LaAg₅Te₄ in P1̄, No. 2 / ML-r2SCAN+rVV10 / heat of formation -0.50 eV per atom
AlIr₂Ge₈ in C2/m, No. 12 / ML-r²SCAN / heat of formation -0.09 eV per atom